Estimates from a network trained on simulations (not first-principles results):

ML-DFT (r2SCAN) predicts that orthorhombic AlLa₆Si₂ [Immm] has a density of 5.49 g/cm³. ML-DFT (r2SCAN) predicts that monoclinic Zr₁₂BeBa₇O₃₂ [C2/m] has a density of 5.15 g/cm³. ML-r2SCAN+rVV10 predicts that monoclinic bismuth niobate [C2/c] has a density of 7.80 g/cm³. ML-DFT (r2SCAN) predicts that monoclinic ReK₃Cs₂O₆ [C2/m] has a density of 5.05 g/cm³. ML-r2SCAN+rVV10 predicts that rhombohedral CeNa₂I₆ [R3̄] has a density of 4.44 g/cm³. ML-DFT (r2SCAN) predicts that cubic Nb₃LiO₃ [Pm3̄m] has a density of 6.78 g/cm³. ML-DFT (r2SCAN) predicts that cubic FeInMn₃B [Fm3̄m] has a density of 7.13 g/cm³. ML-DFT (r2SCAN) gives monoclinic YYbGe [C2/m] a density of 7.03 g/cm³.